# Surrogate-model predictions for possibly hypothetical materials

## double-layer TaO(OH)₂
ML-r2SCAN+rVV10 results
remark: this method failed a lab check
work of separation W_sep: 0.818 J m⁻²

## ordered AgGaTe₀.₅Se₁.₅ (C2, monoclinic), Li_Ga center
ML-r2SCAN+rVV10 with HSE06 band edges results
remark: further charges may be stable
trap level Et − Ev (-/0): 0.13 eV

## double-layer TiPS₃
ML-r2SCAN+rVV10 results
remark: this method failed a lab check
work of separation W_sep: 0.264 J m⁻²

## Ga₅O₈H (P6₃mc, hexagonal)
ML-DFT-r2SCAN results
static relative permittivity: 12.1

## monolayer ZrS2 on Cr(110)
ML-r2SCAN+rVV10 with HSE06 band edges results
remark: this method failed a lab check
n-SBH: 0.65 eV

## ordered TlZnMo₀.₅W₀.₅F₆ (C222₁, orthorhombic)
ML-r2SCAN+U results
formation energy per atom: -2.53 eV/atom

## 1L GaSe in contact with Ta₂Se
ML-r2SCAN+rVV10 with HSE06 band edges results
remark: this method failed a lab check
n-SBH: 0.50 eV

## ScPd2Sn (Fm-3m)
ML-DFT-r2SCAN results
Drude plasma frequency calculated with r2SCAN: 4.67 eV

## lead bismuth selenide Pb₂Bi₂Se₅ (P3̄m1, trigonal)
ML-r2SCAN+rVV10 results
formation energy per atom: -0.53 eV/atom

## β-(AlₓGa₁₋ₓ)₂O₃ (x = 0.625)/β-Ga₂O₃ heterojunction on a (010) β-AlIn₀.₂₅Ga₀.₇₅O₃ substrate
an ML model of a dielectric-dependent hybrid + spin-orbit coupling results
remark: this method failed a lab check
conduction-band offset (β-Ga₂O₃ minus β-Al₁.₂₅Ga₀.₇₅O₃): -1.32 eV

## iridium vanadium oxide IrV₂O₄ (Fd3̄m, cubic)
ML-r2SCAN+rVV10 results
bulk modulus: 234 GPa

## radium gold arsenide Ra₂AuAs (Fm3̄m, cubic)
ML-r2SCAN+rVV10 results
effective mass (holes): 0.42 m0

## P21/m PbTi3O7(001) on P21/c Bi2O3(010)
ML-r2SCAN+rVV10 results
remark: this method failed a lab check
W_sep: 0.87 J m⁻²

## Nb₂O₅(110) (B-type pentoxide type)–Au(001) interface
ML-r2SCAN+rVV10 with HSE06 band edges results
n-SBH: 1.76 eV

## GaP0.3125Sb0.6875/In0.4375Al0.1875Ga0.375As0.875P0.125 on In0.25Al0.75As(001)
ML-HSE06 + spin-orbit coupling results
remark: this method failed a lab check
valence-band offset (GaP₀.₃₁₂₅Sb₀.₆₈₇₅ minus In₀.₄₃₇₅Al₀.₁₈₇₅Ga₀.₃₇₅As₀.₈₇₅P₀.₁₂₅): 0.72 eV

## I4̄2d CuGaS₂(110) on Pn3̄m Cu₂O(110)
ML-r2SCAN+rVV10 with HSE06 band edges results
valence-band offset (CuGaS₂ minus Cu₂O): -0.20 eV

## Ti24Bi2SbIr6 (Pc)
ML-DFT-r2SCAN results
bare plasma frequency ωpl: 1.43 eV

## intermetallic V₆PtCo (P4/mmm, tetragonal)
ML-DFT-r2SCAN results
formation energy per atom: -0.27 eV/atom

## Mg2PdF6 (P-1), at 300 K
ML-r2SCAN+U results
κ_lat without phonon-isotope scattering: 7.6 W/(m K)

## intermetallic FeRu₂ (Cm, monoclinic)
ML-DFT-r2SCAN results
formation energy per atom: 0.09 eV/atom

## EuNaP₄O₁₂ (P2₁/c, monoclinic)
ML-DFT-r2SCAN results
conduction-band effective mass: 38 m0

## β-Al0.25Ga1.75O3/β-Al0.25In0.5Ga1.25O3 on β-Al1.25In0.5Ga0.25O3(010)
an ML model of a dielectric-dependent hybrid + spin-orbit coupling results
remark: this method failed a lab check
valence-band offset (β-Al₀.₂₅Ga₁.₇₅O₃ minus β-Al₀.₂₅In₀.₅Ga₁.₂₅O₃): -0.10 eV

## Co10Ir9Pd6Ru15 (Ima2)
ML-DFT-r2SCAN results
bare plasma frequency ωpl: 3.06 eV

## niobium silicide Nb₁₉Si₅ (P3̄, trigonal), (0001) slab
ML-DFT-r2SCAN results
work function φ: 3.75 eV

## WO₃(010) (monoclinic tungsten trioxide type)–Al(001) interface
ML-r2SCAN+rVV10 results
remark: this method failed a lab check
W_sep: 1.49 J m⁻²

## (Ta₂O₅)₀.₃₃₃(TiO₂)₀.₅₁₉(Bi₂O₃)₀.₁₄₈ glass
ML-r2SCAN with HSE06's shift results
remark: a learned potential made the glass; this method failed a lab check
estimated Tauc gap energy ET: 4.07 eV

## PdCuGe₂O₆ (Cmmm, orthorhombic)
ML-DFT-r2SCAN results
estimated bandgap: 0.78 eV

## magnesium zinc sulfide MgZn₂S₃ (Cc, monoclinic), (010) slab
ML-DFT-r2SCAN results
surface energy per unit area: 0.57 J m⁻²

## Ge₃₀Si₁₁As₃₄Se₂₅ glass (at.%)
ML-DFT-r2SCAN results
remark: a learned potential made the glass
static relative permittivity εr: 16.2

## silver yttrium oxide AgYO₂ (Cmm2, orthorhombic), temp. 300 K
ML-DFT-r2SCAN results
κ_lat without phonon-isotope scattering: 7.7 W/(m K)

## B₂AsP (R3m, rhombohedral)
ML-HSE06+D3 results
electronic dielectric constant: 8.6

## Ba8ZrTi7O24 (I4mm), O migration by the vacancy mechanism, charge: -2, path: the easiest
ML-r2SCAN on a learned potential's paths results
migration energy: 0.70 eV